Formula & Symmetry & Case & Method & Remark & Result \\
\hline
Na (110) coating on fluorite-structured CoSi$_2$ (111) & - & - & ML-r²SCAN+rVV10 & this method failed a lab check & W$_{sep}$ 1.71 J/m^2 \\
Sc$_2$SiHg$_3$Pt & Pna2$_1$, no. 33 & - & ML-DFT (r2SCAN) & - & bulk modulus B$_0$ 95 GPa \\
CuCrTiS$_4$ & P2, no. 3 & Ti vacancy defect, growth conditions giving the lowest defect formation energy & ML-r²SCAN with HSE06 band edges & further charges may be stable & formation energy (E$_F$ = E$_g$/2) 2.02 eV \\
Hf$_3$Sn$_2$W$_6$S$_2$O$_{26}$ & P$\bar{1}$, no. 2 & - & ML-DFT (r2SCAN) & - & high-frequency relative permittivity 4.54 \\
Hf5Si3 on O-terminated diamond(111) & - & - & ML-DFT (r2SCAN) & - & interfacial energy per unit area (γ$_{int}$) -5.62 J/m^2 \\
ZnV$_2$TeO$_7$ & P$\bar{1}$, no. 2 & Zn–V exchange defect, charge: 0 & ML-r²SCAN+U & - & formation energy of a close antisite pair 1.15 eV \\
CeMnTc$_3$RhO$_{12}$ & Cm, no. 8 & - & ML-r²SCAN, quasi-harmonic to first order & - & α$_V$/3 at 300 K (r2SCAN) 5.3 10⁻⁶/K \\
YPdSb$_2$ & P4/nmm, no. 129 & (102) surface & ML-DFT (r2SCAN) & - & surface energy per unit area 0.79 J/m^2 \\
K5BiIrBr2F12 & C2/m & - & ML-DFT (r2SCAN) & - & E$_{form}$ -2.31 eV per atom \\
amorphous Nb74H16N10 at 2.355 g/cm³ & - & - & ML-r²SCAN+rVV10 & a learned potential made the glass & Young modulus 160 GPa \\
CaSnO$_3$/SrHf$_{0.5}$Ge$_{0.5}$O$_3$ interface, pseudomorphic on LaScO$_3$(001) & - & - & an ML model of a dielectric-dependent hybrid + spin-orbit coupling & this method failed a lab check & band offset CBM(SrHf$_{0.5}$Ge$_{0.5}$O$_3$) − CBM(CaSnO$_3$) 2.45 eV \\
crystalline NbAlN$_2$/a-HfO$_2$ gate stack, with 7 O/nm² at the interface & - & - & ML-DFT (r2SCAN) & a learned potential made the glass; this method failed a lab check & effective work function (EWF) 4.60 eV \\
Rb$_3$Cs$_3$MnI$_8$ & R$\bar{3}$m, no. 166 & - & ML-hybrid DFT (HSE06) & - & predicted band-gap energy 4.32 eV \\
BeAl$_2$S$_4$ & I$\bar{4}$2m, no. 121 & (110) surface & ML-DFT (r2SCAN) & - & surface energy per unit area 0.67 J/m^2 \\
SrP2O6 & P21/c & (010) surface & ML-DFT (r2SCAN) & - & surface energy per unit area 0.62 J/m^2 \\
CaTiRuSe$_6$ & Cm, no. 8 & - & ML-r²SCAN+U & - & predicted band-gap energy 0.39 eV \\